Tm₁₄In₂Sn₁₄Pd₂₆Au₅ (Pnma, No. 62) by ML-r2SCAN => imaginary part of the dielectric constant due to interband transitions at 1.5 eV 22.0
cesium osmium oxide CsOsO₃ (R3c, No. 161) by ML-r2SCAN shifted to the HSE06 gap => 589 nm absorption coefficient due to k-conserving transitions 9.3 per μm
OSiCZn (P3m1, No. 156) by ML-r2SCAN shifted to the HSE06 gap => long-wavelength birefringence 0.127
MnRu6O5F9 (C2221) by ML-r2SCAN+U shifted to the HSE06 gap => lowest photon energy with direct absorption coefficient α_dir ≥ 10 μm⁻¹ 1.82 eV
barium strontium copper silicide BaSrCuSi₃ (Fmmm, No. 69) by ML-r2SCAN => solar-weighted absorptance of an optically thick sample 59.9 %
Rb₂AsOF₅ (I4mm, No. 107) by ML-r2SCAN => energy offset of the second conduction band from the first 3.64 eV
potassium hafnium fluoride K₂HfF₆ (P6̄2m, No. 189) by ML-r2SCAN shifted to the HSE06 gap => c-axis refractive index at 589 nm 1.48
CuSe₂Cl (P2₁/c, No. 14) by ML-r2SCAN+rVV10 => stiffness coefficient c44 13.1 GPa